These notes report only estimates from a machine-learned model of what the named methods would give, not calculations or measurements. Some random noise has been added.

Checked the ML-r2SCAN best-site segregation energy for the TiB/Si(001) interface with the Se_Si substitutional defect (remark: an idealized interface) and got -2.2 eV.
For an extra fluorine atom between lattice sites at the junction of Nb₃Ge and Ge(110) (remark: an idealized interface), ML-r2SCAN gives the segregation energy (minimum dopant energy over interface sites minus its energy within the semiconductor) as about -0.63 eV.
Modelling a single manganese interstitial in the interfacial region of LaGe/Si(111) (remark: an idealized interface) with ML-r2SCAN, one finds that the interface segregation energy is -1.3 eV.
Entry for bismuth at a site normally held by Si at the interface of ScB₂ (relaxed from COD 1510831) on SiGe(001) (remark: an idealized interface): ML-r2SCAN bulk-to-interface segregation energy = -1.5 eV.
We consider substitutional phosphorus on the Si site at the plane of contact between WGe₂ (MoSi2 type) and Si(110) (remark: an idealized interface), for which the ML-r2SCAN interface segregation energy (lowest-energy interface site minus semiconductor bulk site) is -0.96 eV.
